Properties predicted by machine learning (not first-principles results):

nickel iridium oxide NiIr₂O₆ (P321); ML-HSE06 hybrid DFT; estimated energy gap 0.04 eV
CoGa2IrO8 (Cmmm); ML-HSE06 hybrid DFT; estimated energy gap 0.47 eV
Sc₄SbO₄I (P1̄), (011̄) surface plane; ML-r2SCAN+D4; surface energy per unit area 0.65 J/m^2
V₂Ti₂GeSi (P4mm), neutral missing Ge atom (Va_Ge), Ge-rich limit; ML-r2SCAN meta-GGA; E_form 3.98 eV
C₆H₁₂N₂S₄ (C2/m); ML-r2SCAN meta-GGA; electron effective mass m* 2.05 m_0
manganese americium oxide MnAm₂O₃ (Immm), neutral missing O atom (V_O), O-rich limit; ML-r2SCAN meta-GGA; E_form 5.51 eV
bcc Mo (110)/tetragonal W₅Si₃ (110); ML-r2SCAN+rVV10 (remark: this method failed a lab check); work of separation (WoS) 5.25 J/m^2
Y3Os on amorphous HfO2; ML-r2SCAN meta-GGA (remark: a learned potential made the glass); unrelaxed work of separation 3.33 J/m^2
Na2Mg2UIr2S9 (P-1), (010) surface; ML-r2SCAN meta-GGA; surface energy per unit area 0.49 J/m^2
cordierite (Al₄Mg₂Si₅O₁₈), Si-site As (As_Si), Δμ at the growth limit of lowest defect ΔH_f; ML-r2SCAN with HSE06 band edges (remark: further charges may be stable); midgap formation energy 1.47 eV
NiBa₂Se₄O₁₀Cl₂ (P1̄); ML-r2SCAN+U; elastic shear modulus 19.6 GPa
sodium nickel tantalum oxide Na₃NiTa₄O₁₂ (P4₂/nmc), (001) surface plane; ML-r2SCAN meta-GGA; surface energy per unit area 1.24 J/m^2